Machine-learning estimates, not calculations

According to ML-hybrid DFT (HSE06), a complex of C-site W and Si-site Sn in 4H-SiC has a binding energy (positive if they attract) (Sn_Si(0) + W_C(0) → Sn_Si–W_C(0)) of 0.16 eV.
According to ML-hybrid DFT (HSE06), a complex of vanadium in an interstitial position and Hf-site As in HfO$_{2}$ (space group Pca2$_{1}$, No. 29) has a binding energy (positive if they attract) (As_Hf(-3) + vanadium_i(-1) → As_Hf–vanadium_i(-4)) of 1.1 eV.